Machine-learning estimates, not calculations

Pm-3m HoRh(110) on Pm-3n V3Si(100) by ML-r²SCAN+rVV10 → work of separation (WoS) 3.44 J/m^2
NbP(001) on ZrSiS(001) by ML-r²SCAN+rVV10 → work of separation (WoS) 2.42 J/m^2
Fm-3m ThGe(100) on I4/mmm In(110) by ML-r²SCAN+rVV10 → work of separation (WoS) 1.28 J/m^2
TiO(20-1) on CuGaO2(01-12) by ML-r²SCAN+rVV10 (remark: this method failed a lab check: work of separation) → work of separation (WoS) 2.07 J/m^2
Co2AlSi2(0001) on NdNbO4(22-1) by ML-r²SCAN+rVV10 (remark: this method failed a lab check: work of separation) → work of separation (WoS) 1.44 J/m^2
KMgF3(100) on ZnGeAs2(100) by ML-r²SCAN+rVV10 → work of separation (WoS) 0.48 J/m^2
PtCoO2(01-12) on RbSmO2(0001) by ML-r²SCAN+rVV10 (remark: this method failed a lab check: work of separation) → work of separation (WoS) 0.58 J/m^2
Y4C5(110) on SiO2(110) (I-42d) by ML-r²SCAN+rVV10 (remark: this method failed a lab check: work of separation) → work of separation (WoS) 2.25 J/m^2
Pm-3m HoMg(110) on Fm-3m Pb(111) by ML-r²SCAN+rVV10 → work of separation (WoS) 1.57 J/m^2
SrHg(111) on Pd2Si(11-21) by ML-r²SCAN+rVV10 → work of separation (WoS) 1.91 J/m^2
Pm-3m HoMg(110) on I4/mmm ZrH2(101) by ML-r²SCAN+rVV10 → work of separation (WoS) 2.02 J/m^2
fcc Co(100) on AlTi4N3(0001) by ML-r²SCAN+rVV10 → work of separation (WoS) 5.58 J/m^2
ZrTe5(010) on TlBiTe2(0001) by ML-r²SCAN+rVV10 (remark: this method failed a lab check: work of separation) → work of separation (WoS) 0.27 J/m^2
VNi3(001) on rhombohedral Al2O3(01-12) by ML-r²SCAN+rVV10 (remark: this method failed a lab check: work of separation) → work of separation (WoS) 2.87 J/m^2
Ir3Si(001) on Ba3GeO(010) by ML-r²SCAN+rVV10 (remark: this method failed a lab check: work of separation) → work of separation (WoS) 1.69 J/m^2
Pt3Sn(111) on Al2O3(11−20) (corundum structure) by ML-r²SCAN+rVV10 (remark: this method failed a lab check: a work of adhesion's change between two substrates) → interfacial cleavage energy 0.91 J/m^2
DyH2(111) on Ti3SiC2(0001) by ML-r²SCAN+rVV10 → work of separation (WoS) 2.91 J/m^2
Nb5N6(10-10) on Cu(100) by ML-r²SCAN+rVV10 → work of separation (WoS) 3.39 J/m^2
Ti2GaN(0001) on Ba2Nb5O9(001) by ML-r²SCAN+rVV10 → work of separation (WoS) 2.48 J/m^2
YSe(100) on ThN(100) by ML-r²SCAN+rVV10 → work of separation (WoS) 1.01 J/m^2
C2/m Nb2Se(001) on P2/c MgWO4(110) by ML-r²SCAN+rVV10 (remark: this method failed a lab check: work of separation) → work of separation (WoS) 0.78 J/m^2
Cr(110)–C49-type HfSi2(101) interface by ML-r²SCAN+rVV10 (remark: this method has passed no lab check, and failed one on pairs that react) → interfacial cleavage energy 3.61 J/m^2
Y(0001)–orthorhombic perovskite-type LaScO3(001) interface by ML-r²SCAN+rVV10 (remark: this method failed a lab check: a work of adhesion's change between two substrates) → interfacial cleavage energy 1.97 J/m^2
WSi2(101) on NiAs(10-11) by ML-r²SCAN+rVV10 → work of separation (WoS) 2.6 J/m^2
Hf2N2S(0001) on rhombohedral InSe(0001) by ML-r²SCAN+rVV10 → work of separation (WoS) 0.27 J/m^2
Pt(111)–anti-rutile-type Ti2N(111) interface by ML-r²SCAN+rVV10 (remark: this method has passed no lab check, and failed one on pairs that react) → interfacial cleavage energy 4.35 J/m^2
In(101)–bismite-type Bi2O3(010) interface by ML-r²SCAN+rVV10 (remark: this method failed a lab check: a work of adhesion's change between two substrates) → interfacial cleavage energy 0.59 J/m^2
Pm-3m HfIr3(111) on Pm-3m NbIr3(110) by ML-r²SCAN+rVV10 → work of separation (WoS) 5.12 J/m^2
P21/m HfS3(001) on F-43m TbNiSb(110) by ML-r²SCAN+rVV10 → work of separation (WoS) 1.3 J/m^2
RbTmO2(10-14) on Nd2O3(01-11) by ML-r²SCAN+rVV10 → work of separation (WoS) 1.3 J/m^2
Re(0001) on SrZn2As2(0001) by ML-r²SCAN+rVV10 (remark: this method failed a lab check: work of separation) → work of separation (WoS) 2.38 J/m^2
P4/mmm PdHg(111) on Im-3m Ir3Ge7(100) by ML-r²SCAN+rVV10 → work of separation (WoS) 2.4 J/m^2